{"formula": "Ba2Yb3Cu2Mn2O12", "sg": "I4/mmm", "xc": "ML-r²SCAN+U", "formation energy [eV/atom]": -2.54}
{"formula": "(5 1 0) Eu₂Os₂B₂C surface", "sg": "C2/m, No. 12", "xc": "ML-r2SCAN meta-GGA", "work function [eV]": 3.47}
{"formula": "Ru₃Os/a-ZrO₂ gate stack, with 7 O/nm² at the interface", "xc": "ML-r2SCAN meta-GGA", "remark": "a learned potential made the glass", "unrelaxed work of separation [J/m²]": 2.02}
{"formula": "Li₄PdO₄", "sg": "Cmcm, No. 63", "xc": "ML-r²SCAN+U", "hole mass [m_e]": 2.60}
{"formula": "Ba₂Ca₃MnSe₆", "sg": "P3̄m1, No. 164", "xc": "ML-r²SCAN and r²SCAN+rVV10", "electronic permittivity": 5.46}
{"formula": "Ca2Zr3O8", "sg": "P-1", "case": "(001) surface, from the bulk band edges", "xc": "ML-r2SCAN meta-GGA", "ionization potential [eV]": 6.50}
{"formula": "crystalline TaPbC₂/a-ZrO₂ gate stack, with 7 O/nm² at the interface", "xc": "ML-r2SCAN meta-GGA", "remark": "a learned potential made the glass", "unrelaxed work of separation [J/m²]": 2.57}
{"formula": "(1 0 1) Cs₆InAs₃ surface", "sg": "P2₁/m, No. 11", "case": "from the bulk band edges", "xc": "ML-r2SCAN meta-GGA", "ionization potential [eV]": 1.87}
{"formula": "Na3Mn2TlF8", "sg": "I4/mmm", "case": "(321) surface", "xc": "ML-r2SCAN meta-GGA", "surface energy [J/m2]": 0.44}
{"formula": "Rb8HBr4F3", "sg": "P-1", "xc": "ML-r²SCAN+rVV10", "hole mass [m_e]": 19.9}
{"formula": "(1 0 1) palladium diselenide surface", "sg": "Pnnm, No. 58", "xc": "ML-r2SCAN meta-GGA", "work function [eV]": 5.21}
{"formula": "NaAgAl₂Te₄", "sg": "I4̄2m, No. 121", "case": "temperature: 300", "xc": "ML-r²SCAN+rVV10", "mean lattice thermal conductivity with one isotope of each element at 300 K by the Boltzmann equation in r2SCAN [W/(m K)]": 1.23}
{"formula": "BaCoRuO₆", "sg": "P312, No. 149", "xc": "ML-r2SCAN meta-GGA", "predicted band gap [eV]": 0.12}
{"formula": "barium diazide", "sg": "P2₁/m, No. 11", "case": "point defect Hᵢ", "xc": "ML-r²SCAN with HSE06 band edges", "remark": "further charges may be stable", "transition level above valence band (+1/0) [eV]": 2.32}
{"formula": "(1 5 1) LiMgGaP₂ surface", "sg": "Fdd2, No. 43", "xc": "ML-r²SCAN+rVV10", "ionization potential [eV]": 4.76}
{"formula": "Na₂UTe₃", "sg": "C2/m, No. 12", "xc": "ML-r²SCAN+rVV10", "shear modulus [GPa]": 16.4}
{"formula": "BaCr₂VO₆", "sg": "Cmc2₁, No. 36", "xc": "ML-r²SCAN+U", "bulk modulus [GPa]": 102}
{"formula": "PtIn2 on Ga2AsP(001)", "xc": "ML-r²SCAN with HSE06 band edges", "remark": "this method failed a lab check", "electron barrier [eV]": 1.26}
{"formula": "Mo₂N/GaN(0001̄) interface", "xc": "ML-r²SCAN with HSE06 band edges", "remark": "this method failed a lab check", "electron barrier [eV]": 1.37}
{"formula": "Y3Au2 on diamond(111)", "xc": "ML-r²SCAN with HSE06 band edges", "remark": "this method failed a lab check", "electron barrier [eV]": 4.12}
{"formula": "strontium pyrotantalate", "sg": "Fd3̄m, No. 227", "xc": "ML-r2SCAN meta-GGA", "electron effective mass [m_e]": 0.67}
{"formula": "LaY2AlO6", "sg": "Cmc21", "xc": "ML-r2SCAN meta-GGA", "electron effective mass [m_e]": 1.24}
{"formula": "tetragonal MnO₂(100) with a body-centered cubic Mo(110) overlayer", "xc": "ML-r²SCAN+rVV10", "remark": "this method failed a lab check", "work of separation [J/m²]": 4.16}
{"formula": "Re in Mo at 800 K", "xc": "ML-r2SCAN meta-GGA", "free energy of segregation to grain boundaries [eV]": -0.28}
{"formula": "Bi₂Se₃ monolayer/Cu(100) interface", "xc": "ML-r²SCAN+rVV10 with HSE06 band edges", "remark": "this method failed a lab check", "electron barrier [eV]": -0.80}
{"formula": "HfAg₄Bi₇F₃₂", "sg": "C2/c, No. 15", "xc": "ML-r²SCAN+U and HSE06", "electronic permittivity": 3.38}
{"formula": "Ba₉Mg₄In₂Ag₃Ir", "sg": "I4₁md, No. 109", "xc": "ML-r2SCAN meta-GGA", "predicted band gap [eV]": 0.00}
{"formula": "platinum", "sg": "Fm3̄m, No. 225", "case": "Au in dilute solid solution", "xc": "ML-r2SCAN meta-GGA", "heat of solution from its element [eV]": 0.22}
{"formula": "SrRuSn2", "sg": "P21/m", "xc": "ML-r2SCAN meta-GGA", "shear modulus [GPa]": 27.8}
{"formula": "(0 1 0) Ba₆Te₆Se₂I₃Br surface", "sg": "Cc, No. 9", "case": "from the bulk band edges", "xc": "ML-r²SCAN+rVV10", "ionization potential [eV]": 4.63}
{"formula": "hexagonal BN(0001) covered by rhombohedral NaHoS₂(101̄4)", "xc": "ML-r²SCAN+rVV10 with HSE06 band edges", "remark": "4f levels left out", "valence offset (film less substrate) [eV]": 1.16}
{"formula": "glassy In₀.₀₉Sb₀.₅₂Te₀.₃₉", "xc": "ML-r²SCAN+rVV10", "remark": "a learned potential made the glass", "formation energy [eV/atom]": -0.01}